Estimates for ideal, clean interfaces

crystal & theory & remark & interface separation energy [J m⁻²] \\
\hline
fcc copper(100) on hexagonal lead iodide (0001) [4H polytype] & ML-estimated r²SCAN+rVV10 & this method failed a lab check: work of separation & 0.44 \\
rhombohedral diyttrium carbide (10-14) on cubic cobalt monosilicide (110) & ML-estimated r²SCAN+rVV10 & - & 2.72 \\
Pm-3n V3Sb(100) on I4/mmm SrO2(001) & ML-estimated r²SCAN+rVV10 & this method failed a lab check: work of separation & 5.51 \\
tetragonal tin(110) on orthorhombic cesium peroxide (011) & ML-estimated r²SCAN+rVV10 & this method failed a lab check: work of separation & 0.35 \\